Values estimated by a neural network for real and hypothetical materials (not first-principles results)

crystal & space group & system & theory & remark & result \\
\hline
La3CoO2 & Immm & (010) surface & ML-r²SCAN & - & work function 2.18 eV \\
film of tetragonal SrAu$_2$O$_4$(110) on cation-ordered rock-salt Li$_3$NbO$_4$(110) & - & - & ML-r2SCAN+rVV10 with HSE06 band edges & - & band offset VBM(SrAu$_2$O$_4$) − VBM(Li$_3$NbO$_4$) 0.87 eV \\
amorphous Ir63La37 oxynitride with 24% N & - & - & an ML model of a learned potential & - & specific mass 6.04 g/cm^3 \\
GaSb(100)–PdSb$_2$ interface & - & - & ML-r2SCAN with HSE06 band edges & this method failed a lab check & barrier height Φ$_{Bn}$ 0.51 eV \\